Surrogate-model predictions

crystal & symmetry & case & method & remark & result \\
\hline
β-gallium sesquioxide & C2/m & nearest-neighbor Mn_Ga–O_i pair & surrogate HSE06 & shallow levels aren't counted & (+2/+1) thermodynamic transition level above the valence band edge 1.05 eV \\
3C-carborundum & - & nearest-neighbor Cl_C–Pt_Si pair & surrogate HSE06 & - & binding energy E_b (E_F at the VBM, > 0 is attractive) 0.86 eV \\
α-quartz germanium(IV) oxide & - & interstitial platinum (Pt_i) diffusion, 1+ charge state & estimated r²SCAN & - & migration barrier 0.75 eV \\
wurtzite beryllium monoxide & - & diffusion of beryllium-site tungsten via beryllium vacancies, 2+ charge state & surrogate r²SCAN & - & migration barrier 2.93 eV \\
molybdenite (moly disulfide) & P6_3/mmc & nearest-neighbor Sc_Mo–V_S pair & estimated HSE06 & shallow levels aren't counted & (-1/-2) thermodynamic transition level above the valence band edge 0.55 eV \\
cadmium(II) telluride & - & nearest-neighbor I_Te–Na_Cd pair & estimated HSE06 & - & binding energy E_b (I_Te^+1 + Na_Cd^-1 ⇌ (I_Te-Na_Cd)^0, > 0 is attractive) 0.62 eV \\
ordered Hf0.5Zr0.5O2 & Pc & nearest-neighbor B_Hf–Ti_Zr pair, alloy in an ordered configuration & ML-predicted HSE06 & - & binding energy E_b (Fermi level at the host's own trapped hole's level, > 0 is attractive) 0.31 eV \\
polar orthorhombic hafnium(IV) oxide & Pca2_1 & nearest-neighbor Be_Hf–Hf_O pair & surrogate HSE06 & - & binding energy E_b (Be_Hf^-2 + Hf_O^-1 ⇌ (Be_Hf-Hf_O)^-3, > 0 is attractive) 1.26 eV \\
diamond cubic Si & Fd-3m & interstitial Co next to interstitial Cr & ML-estimated HSE06 & - & binding energy E_b (neutral defects, > 0 is attractive) 0.58 eV \\
wurtzite GaN & P63mc & Cd on Ga's site next to interstitial C & ML-HSE06 & - & binding energy E_b (neutral defects, > 0 is attractive) 2.44 eV \\
monoclinic zirconium(IV) oxide & P2_1/c & nearest-neighbor Ag_Zr–Ca_Zr pair & estimated HSE06 & shallow levels aren't counted & (-3/-4) thermodynamic transition level above the valence band edge 2.36 eV \\
aluminium nitride & - & nearest-neighbor Co_i–H_i pair & ML-predicted HSE06 & shallow levels aren't counted & (+3/+2) thermodynamic transition level above the valence band edge 0.76 eV \\
zircon-type hafnium(IV) silicate & - & nearest-neighbor Al_Hf–V_Si pair & ML-predicted HSE06 & - & binding energy E_b (Al_Hf^-1 + V_Si^-3 ⇌ (Al_Hf-V_Si)^-4, > 0 is attractive) -0.37 eV \\
ceria (ceric oxide) & Fm-3m & nearest-neighbor In_Ce–V_Ce pair & ML-HSE06 & - & binding energy E_b (In_Ce^-1 + V_Ce^0 ⇌ (In_Ce-V_Ce)^-1, > 0 is attractive) 0.61 eV \\
zinc monoxide & - & diffusion of zinc-site titanium via zinc vacancies, neutral charge state & ML-r²SCAN & - & migration barrier 1.4 eV \\
α-aluminum(III) oxide & - & potassium interstitial complexed with the vanadium interstitial & ML-HSE06 & - & binding energy E_b (K_i^+1 + vanadium_i^0 ⇌ (K_i-vanadium_i)^+1, > 0 is attractive) 0.49 eV \\